{"formula": "Hf2IrCu", "sg": "Fm-3m", "xc": "ML-DFT (r2SCAN)", "imaginary part of the interband dielectric function at 5 eV": 14.1}
{"formula": "Sc10V7C12O3", "sg": "R-3m", "xc": "ML-DFT (r2SCAN)", "absorption cross section per unit volume of a small sphere in water from 700 to 1350 nm [μm²/μm³]": 6.45}
{"formula": "Ca5Cd4Al", "sg": "P4/mmm", "xc": "ML-DFT (r2SCAN)", "mean sound velocity vm [km s⁻¹]": 2.52}
{"formula": "Au8NiAl3", "sg": "P63mc", "xc": "ML-DFT (r2SCAN)", "bulk modulus (K) [GPa]": 145}
{"formula": "monoclinic MgIn2CoSi3B", "sg": "C2/m", "xc": "ML-DFT (r2SCAN)", "magnetization M [μB/atom]": 0.000}
{"formula": "monoclinic Na2CeSe3", "sg": "C2/m", "case": "absolute temperature 300 K", "xc": "ML-DFT (r2SCAN)", "heat-capacity-weighted anharmonic linewidth-to-frequency ratio in percent": 3.32}
{"formula": "cubic Co21Ga2C6", "sg": "Fm-3m", "xc": "ML-DFT (r2SCAN)", "largest gap in the phonon spectrum [1/cm]": 153}
{"formula": "Ni3ZnGe", "sg": "Cmcm", "xc": "ML-DFT (r2SCAN)", "imaginary part of the interband dielectric function at 1.5 eV": 17.8}
{"formula": "SrLi4In6Si2S11", "sg": "C2/m", "xc": "ML-r2SCANh", "theoretical density [g/cm3]": 3.61}
{"formula": "CaMgPdGa", "sg": "C2/m", "xc": "ML-DFT (r2SCAN)", "plasmonic quality factor −ε1/ε2 at 633 nm": 0.96}
{"formula": "Th2Mn2P3S", "sg": "P4mm", "xc": "ML-DFT (r2SCAN)", "longitudinal sound velocity [km s⁻¹]": 4.78}
{"formula": "orthorhombic Y12Co5Os5Au2", "sg": "Pmc21", "xc": "ML-DFT (r2SCAN)", "R_min at the reflectivity dip [%]": 49.8}
{"formula": "Hf2TaV2Cr", "sg": "P4mm", "xc": "ML-DFT (r2SCAN)", "max. plasma freq. [eV]": 3.25}
{"formula": "orthorhombic VCrNiLa", "sg": "Pmmm", "xc": "ML-DFT (r2SCAN)", "logarithmic volume derivative of the magnetic moment": 1.55}
{"formula": "Ca2Mg3Ta2ZnCo2", "sg": "P2/m", "xc": "ML-DFT (r2SCAN)", "width of the hyperbolic region [eV]": 0.000}
{"formula": "triclinic Al2Zn4Ir3Pd3Rh4", "sg": "P-1", "xc": "ML-DFT (r2SCAN)", "electronic density of states at the Fermi level N(EF) [per eV per atom]": 0.589}